A fitted model's guesses for real and hypothetical materials

ML-r²SCAN+rVV10 with HSE06 band edges gives mullite-type Bi2Al4O9 (010) covered by hexagonal tungsten diselenide (0001) a VBO (WSe2 relative to Bi2Al4O9) of 1.40 eV.

ML-r²SCAN+rVV10 with HSE06 band edges predicts that tetragonal zirconia (001) covered by orthorhombic potassium trisulfide (010), fit 2 has a VBO (K2S3 relative to ZrO2) of 2.67 eV.

ML-r²SCAN+rVV10 with HSE06 band edges gives indium monoselenide (0001) [P6_3/mmc] covered by monoclinic Bi2In4S9 (001) a VBO (Bi2In4S9 relative to InSe) of -0.30 eV.

ML-r²SCAN+rVV10 with HSE06 band edges gives I41/amd CaCrO4(100) on Pnma Mg2SiO4(010) a VBO (CaCrO4 relative to Mg2SiO4) of -0.46 eV.

ML-r²SCAN+rVV10 with HSE06 band edges predicts that titanium dioxide (110) [P4_2/mnm] covered by rhombohedral Bi2Te2S (0001) has a VBO (Bi2Te2S relative to TiO2) of 2.56 eV.

ML-r²SCAN+rVV10 with HSE06 band edges predicts that hexagonal tungsten diselenide (0001) covered by indium monoselenide (0001) [P-6m2], fit 2 has a VBO (InSe relative to WSe2) of -0.52 eV.

ML-r²SCAN+rVV10 with HSE06 band edges gives hexagonal beryllium oxide (10-10) covered by cubic potassium chloride (100) a VBO (KCl relative to BeO) of 0.23 eV.

ML-r²SCAN+rVV10 with HSE06 band edges predicts that scheelite-type hafnium germanate (001) covered by cubic cesium lead bromide (100) has a VBO (CsPbBr3 relative to HfGeO4) of 3.63 eV.